ML-r2SCAN predicts that Eu2Os2B2C (space group C2/m) has a Young's modulus (Y) of 136 GPa. ML-r2SCAN predicts that KBa₂IrNb₂O₉ (space group P-3m1) has a Young's modulus (Y) of 263 GPa.